Estimates for ideal, clean interfaces

Crystal, Functional, Remark, Work of separation [J/m²]
cubic PrMg(110) on a monoclinic SrNb2O6(010) substrate, ML-estimated r²SCAN+rVV10, this method failed a lab check: work of separation, 1.67
tetragonal HfH2(101) on a trigonal V6C5(0001) substrate, ML-estimated r²SCAN+rVV10, -, 4.28
monoclinic In2Si2O7(010) on a cubic RbBr(100) substrate, ML-estimated r²SCAN+rVV10, -, 0.8
orthorhombic SrRuO3(010) on a cubic Ir(111) substrate, ML-estimated r²SCAN+rVV10, -, 2.71
Fm-3m LaTe(100) on Pnnm Pd2B(010), ML-estimated r²SCAN+rVV10, -, 2.17
tetragonal Sn(101) on an orthorhombic PdGe(111) substrate, ML-estimated r²SCAN+rVV10, -, 1.93
Fm-3m Mg2Si(110) on C2221 Y3TaO7(100), ML-estimated r²SCAN+rVV10, -, 1.47
Pnnm OsP2(001) on Pnma CuSbS2(001), ML-estimated r²SCAN+rVV10, -, 1.36
orthorhombic Si2N2O(110) on an orthorhombic KO(111) substrate, ML-estimated r²SCAN+rVV10, -, 1.13
cubic GeTe(100) on a cubic Ba2MgWO6(100) substrate, ML-estimated r²SCAN+rVV10, -, 0.95
Fm-3m VN(100) on P-3m1 La2O2Se(0001), ML-estimated r²SCAN+rVV10, this method failed a lab check: work of separation, 1.11
orthorhombic Sr3SiO(100) on a cubic CdS(110) substrate, ML-estimated r²SCAN+rVV10, -, 1.51
Pnma PtGe(001) on P-3m1 SrMg2Sb2(0001), ML-estimated r²SCAN+rVV10, this method failed a lab check: work of separation, 1.18
cubic Ni(110) on a hexagonal MgB2(0001) substrate, ML-estimated r²SCAN+rVV10, -, 4.67
P4/nmm ZrS(001) on P42/mnm MgSb2O6(001), ML-estimated r²SCAN+rVV10, this method failed a lab check: work of separation, 3.41
orthorhombic Rh2O3(001) on a cubic CdS(110) substrate, ML-estimated r²SCAN+rVV10, -, 1.13
tetragonal PdHg(110) on an orthorhombic WTe2(001) substrate, ML-estimated r²SCAN+rVV10, -, 0.68
cubic MgS(100) on a monoclinic As2Te3(001) substrate, ML-estimated r²SCAN+rVV10, -, 0.29
tetragonal MgSb2O6(001) on a trigonal BaMg2Sb2(10-11) substrate, ML-estimated r²SCAN+rVV10, -, 1.92
TaN(10-11) [P-62m] on a tetragonal TmOI(001) substrate, ML-estimated r²SCAN+rVV10, this method failed a lab check: work of separation, 0.61
tetragonal MnAl(001) on a trigonal CaZn2P2(0001) substrate, ML-estimated r²SCAN+rVV10, this method failed a lab check: work of separation, 2.08
tetragonal Rb2HgO2(001) on a tetragonal HfO2(001) substrate, ML-estimated r²SCAN+rVV10, -, 0.29
cubic La2O3(110) on a cubic Cu3VSe4(110) substrate, ML-estimated r²SCAN+rVV10, -, 1.05
Ta-terminated tungsten carbide-type TaN(10−11) with a CuPd(110) overlayer, ML-estimated r²SCAN+rVV10, "this method has passed no lab check, and failed one on pairs that react", 4.22